{"formula": "a-Co61Ta25Pd14 (at.%)", "xc": "ML-DFT (r2SCAN)", "remark": "a learned potential made the glass", "formation energy per atom [eV per atom]": 0.04}
{"formula": "a-Zr46Hf29Si13B12 (at.%)", "xc": "ML-DFT (r2SCAN)", "remark": "a learned potential made the glass", "formation energy per atom [eV per atom]": -0.26}
{"formula": "amorphous Sb12Si68S20", "xc": "ML-r2SCAN+rVV10", "remark": "a learned potential made the glass", "formation energy per atom [eV per atom]": -0.03}
{"formula": "a-Co51Nb15Ge34 (at.%)", "xc": "ML-DFT (r2SCAN)", "remark": "a learned potential made the glass", "formation energy per atom [eV per atom]": -0.05}
{"formula": "amorphous Hf33Co14Se53", "xc": "ML-r2SCAN+rVV10", "remark": "a learned potential made the glass", "formation energy per atom [eV per atom]": -1.17}
{"formula": "non-crystalline Ge16Sb16P29Se39 (at.%)", "xc": "ML-r2SCAN+rVV10", "remark": "a learned potential made the glass", "formation energy per atom [eV per atom]": -0.06}
{"formula": "non-crystalline Si53As18Te29 (at.%)", "xc": "ML-r2SCAN+rVV10", "remark": "a learned potential made the glass", "formation energy per atom [eV per atom]": 0.08}
{"formula": "a-Co52Ti23B25 (at.%)", "xc": "ML-DFT (r2SCAN)", "remark": "a learned potential made the glass", "formation energy per atom [eV per atom]": -0.22}
{"formula": "a-Ta75B25", "xc": "ML-DFT (r2SCAN)", "remark": "a learned potential made the glass", "formation energy per atom [eV per atom]": -0.13}
{"formula": "amorphous In47Si46Te7 oxide", "xc": "ML-r2SCAN+rVV10", "remark": "a learned potential made the glass", "formation energy per atom [eV per atom]": -2.33}
{"formula": "amorphous Hf67Y19Ge14 oxide", "xc": "ML-r2SCAN+rVV10", "remark": "a learned potential made the glass", "formation energy per atom [eV per atom]": -3.49}
{"formula": "non-crystalline Bi18Ag12Sb24Se46 (at.%)", "xc": "ML-r2SCAN+rVV10", "remark": "a learned potential made the glass", "formation energy per atom [eV per atom]": -0.17}
{"formula": "non-crystalline Ga5Ge12Se83 (at.%)", "xc": "ML-r2SCAN+rVV10", "remark": "a learned potential made the glass", "formation energy per atom [eV per atom]": -0.10}
{"formula": "amorphous Al42Ni32Zr15Si11 oxide", "xc": "ML-r2SCAN+rVV10", "remark": "a learned potential made the glass", "formation energy per atom [eV per atom]": -2.89}
{"formula": "non-crystalline As31Te46S23 (at.%)", "xc": "ML-r2SCAN+rVV10", "remark": "a learned potential made the glass", "formation energy per atom [eV per atom]": 0.06}
{"formula": "non-crystalline (B2O3)0.307(MgO)0.366(HfO2)0.327", "xc": "ML-r2SCAN+rVV10", "remark": "a learned potential made the glass", "formation energy per atom [eV per atom]": -3.03}
{"formula": "non-crystalline (In2O3)0.342(SnO2)0.443(WO3)0.215", "xc": "ML-r2SCAN+rVV10", "remark": "a learned potential made the glass", "formation energy per atom [eV per atom]": -1.87}
{"formula": "non-crystalline (SnO2)0.509(GeO2)0.335(In2O3)0.156", "xc": "ML-r2SCAN+rVV10", "remark": "a learned potential made the glass", "formation energy per atom [eV per atom]": -1.74}
{"formula": "non-crystalline Al0.61Si0.39O1.15N0.36", "xc": "ML-r2SCAN+rVV10", "remark": "a learned potential made the glass", "formation energy per atom [eV per atom]": -2.60}
{"formula": "non-crystalline (TiO2)0.67(HfO2)0.231(Al2O3)0.099", "xc": "ML-r2SCAN+rVV10", "remark": "a learned potential made the glass", "formation energy per atom [eV per atom]": -3.38}
{"formula": "amorphous Nb97Mo3 oxide", "xc": "ML-r2SCAN+rVV10", "remark": "a learned potential made the glass", "formation energy per atom [eV per atom]": -2.82}
{"formula": "non-crystalline In15Ge20Se65 (at.%)", "xc": "ML-r2SCAN+rVV10", "remark": "a learned potential made the glass", "formation energy per atom [eV per atom]": -0.32}
{"formula": "non-crystalline (B2O3)0.581(SiO2)0.387(P2O5)0.032", "xc": "ML-r2SCAN+rVV10", "remark": "a learned potential made the glass", "formation energy per atom [eV per atom]": -2.63}
{"formula": "non-crystalline Ta0.78Hf0.22O1.17N0.81", "xc": "ML-r2SCAN+rVV10", "remark": "a learned potential made the glass", "formation energy per atom [eV per atom]": -2.40}